These calculated values have been blurred a little, so none is exact

* α-Al2O3, Ga substituting for Al immediately neighbouring F on the O sublattice: approximate HSE06 defect-pair binding energy for F_O(+1) + Ga_Al(0) → F_O–Ga_Al(+1) 0.87 eV
* polar orthorhombic HfO2 in Pca21, Ti on the Hf sublattice paired with a single Mg atom replacing Hf at nearest-neighbour distance: approximate HSE06 thermodynamic charge transition level (-2/-3) from the valence band 4.01 eV
* wurtzite GaN in P63mc, Ge_Ga-Si_Ga pair: approximate HSE06 binding energy with the Fermi level at the valence band's top -0.82 eV
* wurtzite AlN, boron replacing an aluminum atom paired with a beryllium atom occupying an aluminum site: approximate HSE06 transition level for 0/-1 relative to the VBM 1.4 eV